Surrogate-model predictions

crystal; symmetry; system; method; migration enthalpy [eV]
SiC; P63mc; +2 state of Sr(Si) diffusing via V(Si), 4H; ML-estimated r2SCAN; 4.63